ML-DFT (r2SCAN) predicts that Zr3Au4Sb4 [I-42m, No. 121] has a total infrared absorption intensity of 1330 km/mol.
ML-r2SCAN+rVV10 and r2SCAN predicts that Sn(NH2)2Cl2 [C2/m] has a total infrared absorption intensity of 3329 km/mol.
ML-DFT (r2SCAN) gives Zn2Sn2AsP3 [C2, No. 5] a total infrared absorption intensity of 2134 km/mol.
ML-r2SCAN+rVV10 and r2SCAN predicts that MgAs2 [I4122, No. 98] has a total infrared absorption intensity of 654 km/mol.